Surrogate-model predictions

Nd2O3(0001)/MgPSe3(0001) stack / estimated r2SCAN+rVV10 / work of separation: 0.37 J/m²
SrHfO3(001) (orthorhombic perovskite type)/Ru(0001) interface / estimated r2SCAN+rVV10 (remark: this method failed a lab check: a work of adhesion's change between two substrates) / work of separation: 1.61 J/m²
YB12(111)/LaCd(111) stack / estimated r2SCAN+rVV10 / work of separation: 3.63 J/m²
Zn2SnO4(001) [spinel (100)]/BaHCl(001) stack / estimated r2SCAN+rVV10 / work of separation: 0.62 J/m²
Nb(100)/HfH2(112) stack / estimated r2SCAN+rVV10 / work of separation: 3.57 J/m²
PtP2(100)/MgMoN2(10-12) stack / estimated r2SCAN+rVV10 / work of separation: 2.12 J/m²
TaN(10-10) [P-6m2]/CaAgAs(10-10) stack / estimated r2SCAN+rVV10 (remark: this method failed a lab check: work of separation) / work of separation: 1.07 J/m²
Hf2Ge(211)/BaNb4O6(100) stack / estimated r2SCAN+rVV10 / work of separation: 2.83 J/m²